amorphous Hf0.6Sc0.4O1.8 on GaN by ML-r2SCAN with hybrid band edges (remark: a learned potential made the glass; this method failed a lab check) -> conduction-band offset ΔE_c (Hf0.6Sc0.4O1.8 minus GaN) 1.8 eV